crystal; symmetry; case; method; remark; result
Rb2LiAmCl6; Fm-3m; -; ML-r2SCAN+rVV10; -; ΔEf -2.32 eV/atom
Ra₃(PO₄)₂; No. 166; (0001) slab, from the bulk band edges; ML-HSE06 hybrid DFT; -; valence band maximum below the vacuum level 5.14 eV
Pb(001)/Li₂O(111) interface; -; -; ML-r2SCAN+rVV10 with HSE06 band edges; -; φBn 5.10 eV
MoC (molybdenum monocarbide); No. 225; -; ML-r2SCAN, quasi-harmonic to first order; -; r²SCAN orientation-averaged coefficient of linear thermal expansion at 300 K 8.0 ppm/K
NaCu6O8; Fm-3m; (111) surface; ML-BEEF-vdW, on RPBE's structures; -; BEEF-vdW adsorption energy of CO -0.68 eV
HfNiSn (hafnium nickel stannide); No. 216; Sb at the Sn position; ML-HSE06 hybrid DFT; further charges may be stable; (0/-) acceptor level above the valence band 0.84 eV
TmTi2Al20; P4/mmm; -; ML-r2SCAN meta-GGA; -; unscreened plasma frequency 4.03 eV
ZnF₂(001) [Pnma] with a Fe₄N(110) [Pm3̄m] overlayer; -; -; ML-r2SCAN+rVV10 with HSE06 band edges; this method failed a lab check; φBn 1.38 eV